A fitted model's guesses for materials that may not exist.

ML-DFT-HSE06 predicts that tetragonal TbPO₄ has an optical dielectric constant of 3.0.
ML-DFT-r2SCAN gives Al₆SiTe₃O₂₀ [Cmmm] an optical dielectric constant of 3.6.
ML-DFT-HSE06 gives ScHf3N5 [P21/m] an optical dielectric constant of 7.9.
ML-DFT-r2SCAN gives Cd₂Zn₆MgCa₄Te₃S₁₀ [I-4m2] an optical dielectric constant calculated with r2SCAN of 5.3.
ML-r2SCAN+U and PBEsol+U predicts that TiPtSF₆ [P2₁] has an optical dielectric constant of 3.8.
ML-DFT-r2SCAN predicts that Cs3RbPdTe [Pmn21] has an optical dielectric constant calculated with r2SCAN of 4.9.
ML-DFT-r2SCAN gives Be2SrUO6 [R-3] an optical dielectric constant calculated with r2SCAN of 3.6.
ML-DFT-r2SCAN gives TiNa₂Se₂O [P-42₁m] an optical dielectric constant calculated with r2SCAN of 4.3.
ML-DFT-HSE06 predicts that Sr₃O₆As [Cmc2₁] has an optical dielectric constant of 3.2.
ML-r2SCAN and HSE06 predicts that CuMgV2O7 [C2] has an optical dielectric constant of 3.8.
ML-r2SCAN+U predicts that In₁₆Mn₇CdO₃₂ [P-43m] has an optical dielectric constant of 4.3.
ML-r2SCAN and r2SCAN+rVV10 gives LiC₃O₃N₃H₃I [R3m] an optical dielectric constant of 2.7.
ML-DFT-r2SCAN predicts that Po₇TiO₁₆ [P1] has an optical dielectric constant of 5.8.
ML-DFT-r2SCAN predicts that MoSn₃O₆ [C2/c] has an optical dielectric constant of 5.9.
ML-DFT-r2SCAN gives GdSi₃N₅ [Pban] an optical dielectric constant of 4.9.
ML-DFT-HSE06 predicts that SnFeNiCuO₅ [Pmn2₁] has an optical dielectric constant of 5.0.
ML-DFT-HSE06 gives In₂BP₃O₁₂ [P6₃/m] an optical dielectric constant of 2.6.
ML-DFT-HSE06 gives PdAg₃Ga₃Ca₆F₂₆ [Cmmm] an optical dielectric constant of 2.3.
ML-DFT-r2SCAN predicts that Zn₄Ge₃CN₈ [C2/m] has an optical dielectric constant of 5.3.
ML-r2SCANh predicts that Ta₂MgAs₂P₄O₂₁ [P1] has an optical dielectric constant of 3.0.
ML-r2SCAN0 predicts that Zr₅Sm₈O₂₂ [Amm2] has an optical dielectric constant of 3.7.
ML-DFT-r2SCAN gives PbNaRbO₃ [P2₁/m] an optical dielectric constant calculated with r2SCAN of 3.6.
ML-DFT-r2SCAN gives Al₃KRb₂F₁₂ [R-3m] an optical dielectric constant of 1.9.
ML-r2SCAN and HSE06 gives SrGa2GeSiO8 [P21/c] an optical dielectric constant of 2.7.
ML-r2SCAN+U and HSE06 gives Mn₃O₂F₄ [P4₂/mnm] an optical dielectric constant of 3.3.
ML-DFT-HSE06 gives Fe₂Ca₂Te₃O₁₁ [P1] an optical dielectric constant of 4.1.
ML-HSE06, on the structure from r2SCAN+rVV10 gives TiRuS3 [Pna21] an optical dielectric constant ε_∞ calculated with HSE06 of 17.
ML-DFT-r2SCAN predicts that Tl₂S₂O₃·H₂O [C2/m] has an optical dielectric constant of 4.0.
ML-DFT-r2SCAN predicts that Na₂C₃O₃N₃H [P2₁/m] has an optical dielectric constant of 2.6.
ML-r2SCAN+U and HSE06 gives Fe₆V₁₃Sr₉O₄₅F₆ [P1] an optical dielectric constant of 3.9.
ML-HSE06, on the structure from r2SCAN gives Zr₃Ba₂O₈ [C2/m] an optical dielectric constant ε_∞ calculated with HSE06 of 3.5.
ML-r2SCAN+U and HSE06 gives TaSr₂PO₆ [I4/m] an optical dielectric constant of 4.3.